Surrogate-model predictions

monoclinic HfO2 [P21/c], Lu on Hf's site next to interstitial K by ML-estimated DFT-HSE06 → binding energy Eb (Lu_{Hf}^- + K_{i}^- -> (Lu_{Hf}-K_{i})^2-, energy released on pairing) 0.05 eV